formula, space group, functional, imaginary part of the interband dielectric function at 1.5 eV
orthorhombic ordered Hf0.5Zr1.5Bi, Cmmm, ML-r²SCAN, 26.6